Approximate values: calculated results with some random noise added.

The entry for the phosphorus dopant replacing silicon at site 4 of atomic plane 2 (coordinated by 4 Si) at the interface between silicon and amorphous Pt0.50Si0.50, sample 2 records the approximate r2SCAN (Ansatz, on VASP's structure, spin orbit: False) E_seg relative to the bulk as -0.69 eV.
The E_seg relative to the bulk that approximate HSE06 with spin–orbit coupling assigns to B in a void of the film (site 1, with 2 Co as neighbours) at a contact of amorphous Co0.50Si0.50 on Si, sample 4 is about 0.1 eV.
When Al for Si in plane 2 (site 2, with 1 Ti, 2 Ge and 2 Si as neighbours) at a contact of amorphous Ti0.50(Si,Ge)0.50 on Si0.5Ge0.5, sample 2 is treated with approximate HSE06 with spin–orbit coupling, the E_seg relative to the bulk is about -1.07 eV.
When P for Si in plane 2 (site 2, with 2 Ti and 3 Si as neighbours) at a contact of amorphous Ti0.50Si0.50 on Si, sample 14 is treated with approximate HSE06 with spin–orbit coupling, the E_seg relative to the bulk is -0.71 eV.
The approximate r2SCAN (VASP, relaxed) E_seg relative to the bulk for C_i in the a-Ti0.50Si0.50 layer of a contact to Si (site 3, coordination 1 Ti + 3 Si, sample 1) is -0.26 eV.
Method: approximate r2SCAN (Ansatz, unrelaxed, k points: 2, spin orbit: False); property: E_seg relative to the bulk; structure: Sb for Si in the film (site 1, with 1 Ti and 3 Si as neighbours) at a contact of amorphous Ti0.50Si0.50 on Si, sample 10; value: -0.6 eV.
For the E_seg relative to the bulk of arsenic replacing silicon at site 4 (surrounded by 1 Ti and 4 Si) in atomic plane 2 of sample 2 of an amorphous Ti0.62Si0.38 contact on silicon, approximate r2SCAN (VASP, relaxed) yields about -0.64 eV.
For a system consisting of the C-for-Si substitution in layer 4 of a-Ti0.33(Si,Ge)0.67/Si0.5Ge0.5 interface sample 4 (site 1, NN: 1 Ge + 3 Si), the approximate r2SCAN (VASP, relaxed) E_seg relative to the bulk is about 0.24 eV.
For As for Ge in plane 3 (site 1, with 4 Ge as neighbours) at a contact of amorphous Ti0.50Ge0.50 on Ge, sample 2, the E_seg relative to the bulk expected from approximate HSE06 (VASP, unrelaxed) is about -0.5 eV.
System: P substituting for Si in atomic layer 2 (site 4, coordinated by 1 Ni, 2 Ge and 2 Si) in sample 4 of an amorphous Ni0.50(Si,Ge)0.50 contact on Si0.5Ge0.5; functional: approximate HSE06 with spin–orbit coupling; E_seg relative to the bulk: -1.4 eV.
For gallium replacing silicon at site 3 (surrounded by 2 Ti and 4 Si) in atomic plane 2 of sample 14 of an amorphous Ti0.50Si0.50 contact on silicon, the E_seg relative to the bulk at the approximate HSE06 with spin–orbit coupling level of theory is -1.39 eV.
The approximate r2SCAN (VASP, relaxed) functional places the E_seg relative to the bulk for the arsenic dopant replacing silicon at site 1 of atomic plane 3 (coordinated by 4 Si) at the interface between silicon and amorphous Ti0.50Si0.50, sample 14 at about -0.15 eV.
When the arsenic impurity replacing the silicon atom at site 1 (surrounded by 4 Si) in atomic layer 3 of sample 23 of an amorphous Ti0.50(Si,Ge)0.50 contact to Si0.5Ge0.5 is treated with approximate HSE06 with spin–orbit coupling, the E_seg relative to the bulk is about -0.4 eV.
